Task: estimate the ML-r²SCAN+U result for Cd2Li5NiO12V3 (C2/m).
Answer: Weiss temperature θW 8 K

Task: estimate the ML-r²SCAN result for Au2Rh2V (I4/mmm).
Answer: Weiss temperature θW 176 K